Approximate values from a learned model for materials that may not exist (not first-principles results)

crystal & symmetry & case & theory & remark & result \\
\hline
melt-quenched amorphous SiSrAlON (31.5 at.% Si, 5.1 at.% Sr, 2.3 at.% Al, 40.3 at.% O and 20.8 at.% N) & - & - & ML-r2SCAN & a learned potential made the glass & predicted band gap including tail states 3.51 eV \\
K3PaF7 & Cm & F vacancy & ML-DD-RSH-CAM & further charges may be stable & trap level E$_{t}$ − E$_{v}$ (0/-) 5.49 eV \\